compound	space group	functional	static dielectric constant ε0
trigonal CdHg2Bi12Se21	P-3m1	ML-r²SCAN and r²SCAN+rVV10	57.6
La3WO7	Cmcm	ML-r²SCAN+U, with HSE06's ε∞	43.6